These calculated values have been blurred a little, so none is exact

## wurtzite AlN (P63mc), Zr on Al's site next to Zr on Al's site
approximate HSE06 hybrid DFT results
binding energy Eb for Fermi energy at mid-gap (positive if bound): -0.3 eV

## β-Ga2O3, defect pair of interstitial H and Si substituting for Ga (H(i)–Si(Ga))
approximate HSE06 hybrid DFT results
binding energy Eb for Fermi energy at the conduction band edge (positive if bound): -0.01 eV

## HfO2 (Pca2_1, orthorhombic), defect pair of interstitial H and Ti substituting for Hf (H(i)–Ti(Hf))
approximate HSE06 hybrid DFT results
binding energy Eb for Ti(Hf)^- + H(i)^- -> (Ti(Hf)–H(i))^2- (positive if bound): -0.02 eV

## rutile SnO2 (P42/mnm), Nb on Sn's site next to a vacancy of Sn
approximate HSE06 hybrid DFT results
remark: Nb_Sn–v_Sn can rearrange into a lower defect; v_Sn(-4) may not be converged; v_Sn can rearrange into a lower defect
binding energy Eb for Nb(Sn)^+ + V(Sn)^4- -> (Nb(Sn)–V(Sn))^3- (positive if bound): 3.22 eV

## CuAu-type As2GaIn, defect pair of Te substituting for As and Be substituting for Ga (Te(As)–Be(Ga)), an ordered alloy
approximate HSE06 hybrid DFT results
binding energy Eb for Be(Ga)^- + Te(As)^+ -> (Be(Ga)–Te(As))^0 (positive if bound): 0.59 eV

## α-SnO (P4/nmm), F on O's site next to F on O's site
approximate HSE06 hybrid DFT results
binding energy Eb for F(O)^+ + F(O)^+ -> (F(O)–F(O))^2+ (positive if bound): -0.06 eV

## h-BN (P6_3/mmc, hexagonal), defect pair of C substituting for B and Be substituting for B (C(B)–Be(B))
approximate HSE06 hybrid DFT results
binding energy Eb for Fermi energy at the valence band edge (positive if bound): 1.04 eV

## GaInO4Zn (P2/m, monoclinic), defect pair of a Zn antisite on the Ga site and Si substituting for Ga (Zn(Ga)–Si(Ga)), an ordered alloy
approximate HSE06 hybrid DFT results
binding energy Eb for Fermi energy at mid-gap (positive if bound): 0.42 eV

## zinc-blende CdTe (F-43m, cubic), defect pair of P substituting for Te and As substituting for Te (P(Te)–As(Te))
approximate HSE06 hybrid DFT results
binding energy Eb for As(Te)^- + P(Te)^- -> (As(Te)–P(Te))^2- (positive if bound): -0.14 eV

## diamond cubic Si, defect pair of interstitial Co and Ge at a substitutional site (Co(i)–Ge(Si))
approximate HSE06 hybrid DFT results
binding energy Eb for neutral defects (positive if bound): -0.01 eV

## HfO4Zr (Pc, monoclinic), defect pair of Si substituting for Hf and Ga substituting for Hf (Si(Hf)–Ga(Hf)), an ordered alloy
approximate HSE06 hybrid DFT results
binding energy Eb for Ga(Hf)^- + Si(Hf)^0 -> (Ga(Hf)–Si(Hf))^- (positive if bound): 0.92 eV

## anatase O2Ti, defect pair of an O-site vacancy and Al substituting for Ti (V(O)–Al(Ti))
approximate HSE06 hybrid DFT results
binding energy Eb for Al(Ti)^0 + V(O)^2+ -> (Al(Ti)–V(O))^2+ (positive if bound): 0.04 eV